Estimates, from a fitted model

Columns: ML-estimated bulk modulus [GPa]; ML-estimated total thermal conductivity [W/(m K)]; ML-estimated Debye temperature Θ_D [kelvins]; ML-estimated highest Raman-active frequency [cm-1]
Al<sub>2</sub>Au<sub>0.2</sub>Pt<sub>0.8</sub>, 140 62 310 331
LiZn<sub>0.1</sub>Ga<sub>0.9</sub>, 48 26.4 380 397
BVO<sub>4</sub> (I-4), 29 10.2 450 1158
CaGd<sub>2</sub>Co<sub>2</sub>O<sub>7</sub>, 160 2.86 450 686
BNiAu, 190 27.9 290 672
C<sub>7</sub>Ru<sub>2</sub>O<sub>7</sub> (C2/c), 14 5.9 240 2005
Cs2Cr2O7, 17 1.32 180 969
Al<sub>7</sub>Co<sub>3</sub>, 140 14.0 600 441